{"compound": "Au3Cr7O12 (gold chromium oxide)", "space_group": "P-62m, hexagonal", "method": "ML-r²SCAN+U", "magnetization [T]": 0.00}